Machine-learning estimates, not calculations

Crystal; Space group; Case; Functional; Binding energy E_b (Sn_Al[0] + W_Al[0] ⇌ (Sn_Al-W_Al)[0], > 0 is attractive) [eV]
α-Al2O3; R-3c; Sn on Al's site next to W on Al's site; estimated hybrid DFT (HSE06); 0.86